Machine-learning estimates, not calculations

crystal; space group; case; functional; remark; result
3C-SiC; -; nearest-neighbour pair of P on the Si sublattice and Ge on the C sublattice; ML-estimated HSE06; -; binding energy when E_F lies at mid-gap 0.44 eV
zinc-blende CdTe; -; interstitial Cl next to interstitial O; surrogate HSE06; -; binding energy (positive if they attract) (Cl_i(-1) + O_i(0) → Cl_i–O_i(-1)) 0.31 eV
θ-Al2O3; -; single Zn atom replacing Al paired with the H interstitial at nearest-neighbour distance; ML-HSE06; -; binding energy for E_F pinned at the conduction band's bottom -0.4 eV
bixbyite In2O3; Ia-3; complex of a single Mo atom replacing In and Be on the In sublattice at nearest-neighbour separation; surrogate HSE06; -; binding energy (positive if they attract) (Be_In(-1) + Mo_In(+3) → Be_In–Mo_In(+2)) 1.49 eV
rutile germania; P4₂/mnm, no. 136; interstitial vanadium diffusion, +1 charge state; estimated DFT-r2SCAN; -; migration barrier 1.14 eV
ZnSe; -; Bi interstitial in charge state +1, zinc-blende; surrogate r2SCAN; -; migration barrier 0.84 eV
wurtzite ZnO; P63mc; Ge on Zn's site next to interstitial N; estimated HSE06; shallow levels aren't counted; +2/+1 charge-state transition energy above the VBM 0.43 eV
HfZrO4; Pc; interstitial Na atom next to a single In atom replacing Hf, an ordered alloy; ML-estimated HSE06; -; binding energy with pair and constituents neutral 5.09 eV
bixbyite Y2O3; -; complex of Ca on the Y site and a Cu interstitial; ML-HSE06; -; defect-pair binding energy for Ca_Y(-1) + Cu_i(+2) → Ca_Y–Cu_i(+1) 0.89 eV
zinc-blende GaAs; -; Y-on-Ga substitution adjacent to F on the As sublattice; ML-estimated HSE06; -; binding energy (positive if they attract) (F_As(+2) + Y_Ga(0) → F_As–Y_Ga(+2)) 0.91 eV
zinc-blende ZnS; -; nearest-neighbor pair of a Sc atom occupying a Zn site and substitutional Hf on the Zn sublattice; ML-estimated HSE06; -; binding energy (positive if they attract) (Hf_Zn(0) + Sc_Zn(0) → Hf_Zn–Sc_Zn(0)) 0.51 eV
Y3Al5O12; Ia-3d; W(i) [+3], garnet; ML-HSE06; -; long-range migration barrier 1.56 eV
β-Ga2O3; -; Nb_i(+3); ML-estimated r2SCAN; -; rate-limiting migration barrier 1.22 eV
monoclinic HfO2; P21/c; Sc on Hf's site next to interstitial Ni; ML-estimated HSE06; -; reaction energy gain for Sc_Hf(-1) + Ni_i(+2) → Sc_Hf–Ni_i(+1) 0.85 eV
2H-AlN; -; first-neighbour pair formed by Al on the N sublattice and one Ga atom in place of a host Al atom; ML-predicted HSE06; -; pair binding energy (Al_N(+2) + Ga_Al(0) → Al_N–Ga_Al(+2)) 0.73 eV
SrTiO3; I4/mcm; Cl_O bound to a nearest-neighbour O vacancy, q = +1, tetragonal; estimated r2SCAN; -; energy barrier for diffusion (excluding formation) 2.77 eV
diamond; -; Sb in place of one C atom beside a Ba_C substitution; ML-HSE06; shallow levels aren't counted; transition level above valence band (+1/0) 2.78 eV
wurtzite GaN; -; P_Ga-H_i pair; ML-HSE06; -; binding energy evaluated at the valence band's top -0.66 eV
α-quartz SiO2; -; C interstitial beside Zn in place of one Si atom; estimated HSE06; -; binding energy in the neutral charge state 5.69 eV
zinc-blende SiGe; -; F_Ge substitutional defect paired with substitutional P on the Si site at nearest-neighbour distance, an ordered alloy; ML-estimated HSE06; shallow levels aren't counted; energy of the 0/-1 transition above the valence band top 1.01 eV
baddeleyite (ZrO2); -; Sc_Zr-W_Zr complex; estimated HSE06; -; pair binding energy for a Fermi level at mid-gap 0.55 eV
periclase (MgO); -; interstitial Cr next to interstitial H; estimated HSE06; -; binding energy (positive if they attract) (Fermi level at the valence band's top) -1.11 eV
In0.5Ga0.5As, with In and Ga in alternate (001) planes (the real alloy is mostly random); -; C_As-Na_Ga pair; ML-estimated HSE06; -; binding energy (positive if they attract) (Fermi level at the conduction band's bottom) -0.34 eV
cubic BN; -; Ag_B-Cl_N complex; ML-estimated HSE06; shallow levels aren't counted; ε(+1/0) referenced to the valence band edge 1.75 eV